Calculated results with some random noise added

formula; space group; system; method; remark; result
monoclinic HfO2; No. 14; sulfur-tantalum pair (S_O–Ta_Hf); approximate hybrid DFT (HSE06); "the host may rearrange around S_O–Ta_Hf(+7); S_O–Ta_Hf(+7) may not be converged; S_O–Ta_Hf(+5) may not be converged; the host may rearrange around S_O–Ta_Hf(+5); a level of S_O–Ta_Hf may be missing"; transition level ε(+5/+7) measured from the VBM 0.84 eV
4H-SiC; P63mc; Ga on Si's site next to a vacancy of Si; approximate hybrid DFT (HSE06); "Ga_Si–v_Si(0) can rearrange into a lower defect; Ga_Si–v_Si can rearrange into a lower defect; v_Si can rearrange into a lower defect"; binding energy of the complex (positive if bound) for neutral pair from neutral constituents 0.34 eV
monoclinic ZrO2; P21/c; La on Zr's site next to N on O's site; approximate hybrid DFT (HSE06); -; binding energy of the complex (positive if bound) for neutral pair from neutral constituents 1.97 eV
bixbyite In2O3; Ia-3; Hf on In's site next to Si on In's site; approximate hybrid DFT (HSE06); -; binding energy of the complex (positive if bound) for Hf_In (q = +1) + Si_In (q = +1) → (Hf_In–Si_In) (q = +2) -0.47 eV